Output of a DFT surrogate for possibly hypothetical materials:

| compound | theory | remark | valence-band edge of the film above that of the substrate [eV] |
|---|---|---|---|
| MgO(100) on a KHoS$_2$(0001) substrate | ML-r2SCAN+rVV10 with HSE06 band edges | 4f levels left out | -3.8 |
| P63/mmc MoS2(0001) on Ia-3 Ho2O3(110) | ML-r2SCAN+rVV10 with HSE06 band edges | 4f levels left out | 0.6 |
| SrF$_2$(110) on a Ge$_2$ON$_2$(100) substrate | ML-r2SCAN+rVV10 with HSE06 band edges | - | -1.1 |
| CaTe(100) on a cubic ZnS(100) substrate | ML-r2SCAN+rVV10 with HSE06 band edges | - | 1.0 |
| P-3m1 SrZn2P2(0001) on Pbam Pb3O4(100) | ML-r2SCAN+rVV10 with HSE06 band edges | - | 1.4 |
| NbFeSb (110)/K2PtCl4 (111) heterojunction | ML-r2SCAN+rVV10 with HSE06 band edges | - | 1.8 |
| MgF$_2$(100) on a trigonal Si$_3$N$_4$(10-10) substrate | ML-r2SCAN+rVV10 with HSE06 band edges | - | -4.4 |
| SiO$_2$(101) [I-42d] on a Ca$_2$Si(001) substrate | ML-r2SCAN+rVV10 with HSE06 band edges | - | -5.5 |
| Fm-3m SrF2(111) on Fm-3m CaF2(111) | ML-r2SCAN+rVV10 with HSE06 band edges | - | 0.0 |
| Zr$_3$GeO$_8$(001) on a Mg$_3$P$_2$(100) substrate | ML-r2SCAN+rVV10 with HSE06 band edges | - | -3.4 |
| RbHoS$_2$(11-20) on a La$_2$Pd$_2$O$_5$(100) substrate | ML-r2SCAN+rVV10 with HSE06 band edges | 4f levels left out | 0.6 |
| AgCd$_2$GaS$_4$(010) on a monoclinic BiVO$_4$(010) substrate | ML-r2SCAN+rVV10 with HSE06 band edges | - | 1.3 |
| LiF(100) on a CrSBr(001) substrate | ML-r2SCAN+rVV10 with HSE06 band edges | - | -2.3 |
| P4mm PbTiO3(100) on P-3m1 Sm2O2S(0001), fit 2 | ML-r2SCAN+rVV10 with HSE06 band edges | 4f levels left out | -0.1 |
| Pnma SrHfO3(010) on R-3m Sr3V2O8(0001) | ML-r2SCAN+rVV10 with HSE06 band edges | - | 0.9 |
| tetragonal HfO$_2$(100) on a BaMg$_2$Sb$_2$(0001) substrate | ML-r2SCAN+rVV10 with HSE06 band edges | - | -4.1 |
| KZnF$_3$(100) on a Li$_2$O(111) substrate | ML-r2SCAN+rVV10 with HSE06 band edges | - | -2.2 |
| P-4m2 Si3Ge(110) [diamond structure (100)] on R-3m Sb2Te2Se(0001) | ML-r2SCAN+rVV10 with HSE06 band edges | - | 0.0 |
| Rb$_2$ZnCl$_4$(001) on an AlP(110) substrate | ML-r2SCAN+rVV10 with HSE06 band edges | - | -2.8 |
| LiI(100) on an InP(110) substrate | ML-r2SCAN+rVV10 with HSE06 band edges | - | -1.0 |
| ZnAl$_2$S$_4$(111) on a Si(100) substrate, lattice match 4 | ML-r2SCAN+rVV10 with HSE06 band edges | - | -1.8 |
| TeO$_2$(101) on a GaAs(100) substrate, lattice match 4 | ML-r2SCAN+rVV10 with HSE06 band edges | - | -2.6 |
| BeO(10-10) on a BaMg$_2$As$_2$(10-11) substrate | ML-r2SCAN+rVV10 with HSE06 band edges | - | -4.6 |
| RbPrSe$_2$(10-14) on a CaF$_2$(110) substrate | ML-r2SCAN+rVV10 with HSE06 band edges | 4f levels left out | 4.9 |